Ba₃P₄Sn₂ (space group #14), S substitutional on P by ML-HSE06 (remark: further charges may be stable) → transition level ε(+1/0) measured from the VBM 1.3 eV
rubidium indium molybdate (space group #164), O vacancy diffusion, ion charge: -2, path: the easiest by ML-r²SCAN on a learned potential's paths → activation energy for migration 0.8 eV
NiSnV4O12 (space group Pc) by ML-r²SCAN+U (remark: without LO-TO splitting) → maximum zone-center phonon frequency (no LO-TO splitting) 978 cm-1
Si₁₋ₓGeₓ (x = 0.34375)/Si₁₋ₓGeₓ (x = 0.4375) heterojunction, coherently strained to (001)-oriented Ge by ML-HSE06 + spin-orbit coupling (remark: this method failed a lab check) → conduction band offset ΔE_c (positive if lower in Si₀.₆₅₆₂₅Ge₀.₃₄₃₇₅) 0.1 eV